Compound, Symmetry, Theory, Result
CaSi₂O₅, C2/c, ML-r2SCAN, energy separation between the two highest valence bands 0.113 eV
GdGaCl, R3̄m, ML-r²SCAN shifted to the HSE06 gap, refractive index extrapolated to infinite wavelength 3.74